A machine-learned model estimated all of the following values to approximate the stated functional; they are not calculations or measurements. Some random noise has been added.

Estimated r2SCAN | As occupying one Si site at the interface that Si(110) forms with VPt2 (remark: an idealized interface) | interfacial dopant segregation energy | about -1.0 eV
With exchange and correlation described by estimated r2SCAN, the interface segregation energy (lowest-energy interface site minus semiconductor bulk site) for interstitial N at the Si(001) face beneath a layer of amorphous Zr0.6Tm0.4O1.54N0.17 (remark: an idealized interface; a learned potential made the glass) is -2.2 eV.
For an interstitial Ti atom located at the Ge(001)/Bi boundary (remark: an idealized interface), we find the estimated r2SCAN solute segregation energy (energy with the dopant at its preferred interface site less that with it in the semiconductor) to be -0.95 eV.
For an interstitial W atom at the interface of TiAl2 (relaxed from COD 1528043) on Si(110) (remark: an idealized interface), the estimated r2SCAN best-site segregation energy (interface minus semiconductor interior) is -1.87 eV.
If you need the best-site segregation energy (interface minus semiconductor interior) for a single F interstitial at the TaGe2/Ge(110) interface (remark: an idealized interface), estimated r2SCAN gives about -0.45 eV.
Within estimated r2SCAN, the interfacial segregation energy (energy at the preferred interface site, taking the semiconductor interior as zero) for the Sr (fcc)/SiGe(001) interface with the Mg_Si substitutional defect (remark: an idealized interface) comes to -1.8 eV.
This section concerns ZrH (relaxed from COD 1540981) on Si(110) with an extra C atom between lattice sites at the interface (remark: an idealized interface), whose bulk-to-interface segregation energy in estimated r2SCAN is -1.78 eV.
As for one Au atom in an interstitial position in the interfacial region of K (bcc)/Si(111) (remark: an idealized interface), the interfacial dopant segregation energy with estimated r2SCAN comes out at -3.4 eV.
Estimated r2SCAN predicts the solute segregation energy (energy with the dopant at its preferred interface site less that with it in the semiconductor) for the Be5Au/Si(001) interface with Hf at an interstitial site (remark: an idealized interface) to be -2.6 eV.
What does estimated r2SCAN give for the segregation energy per dopant atom of N at an interstitial site placed at the Mo3Ge-on-Ge(111) interface (remark: an idealized interface)? -1.6 eV.
Within estimated r2SCAN, the segregation energy per dopant atom for an interstitial O atom located at the Ge(110)/TiSi boundary (remark: an idealized interface) comes to about -2.0 eV.
Note that the estimated r2SCAN interface segregation energy (lowest-energy interface site minus semiconductor bulk site) for an extra Na atom between lattice sites at the interface of Os on Si(110) (remark: an idealized interface) is -1.9 eV.
Estimated r2SCAN puts the segregation energy for one Ag atom in an interstitial position at the boundary between Si(110) and a film of Sr5Ge3 (remark: an idealized interface) at -2.8 eV.
Within estimated r2SCAN, the segregation energy (negative when the best interface site is more stable than a site inside the semiconductor) for an interface between ScPt3 and Si(001) containing one Cl atom in an interstitial position (remark: an idealized interface) comes to about -2.64 eV.
We report the estimated r2SCAN interfacial segregation energy for Be on a host lattice site at the buried interface of Nb3Ge-covered Ge(110) (remark: an idealized interface) as about -1.2 eV.
The solute segregation energy (energy with the dopant at its preferred interface site less that with it in the semiconductor) obtained with estimated r2SCAN for the amorphous Sc0.9Hf0.1O1.55/Si(001) heterointerface hosting the S_i defect (remark: an idealized interface; a learned potential made the glass) is -2.03 eV.
Based on estimated r2SCAN, the minimum segregation energy (interface minus semiconductor interior, at the most favourable site) for a single C atom replacing Si at the interface that Si(001) forms with NbAl3 (remark: an idealized interface) is estimated at about -0.18 eV.
Within the estimated r2SCAN approximation, the interface segregation energy (referenced to the dopant inside the semiconductor, negative if the best interface site attracts it) for interstitial Sc located at the Si(111)/BeAu (relaxed from COD 1510595) boundary (remark: an idealized interface) takes the value -1.27 eV.
